| compound | symmetry | functional | imaginary dielectric function ε$_{2}$ (interband only) at 1 eV |
|---|---|---|---|
| PrFe4Ga4 | I41/acd | ML-DFT-r2SCAN | 37.1 |